Machine-learning estimates, not calculations

crystal & space group & system & method & migration barrier [eV] \\
\hline
cubic Sc₂O₃ & Ia3̄ & interstitial vanadium diffusion, bixbyite, charge state +2 & surrogate DFT (r2SCAN) & 2.15 \\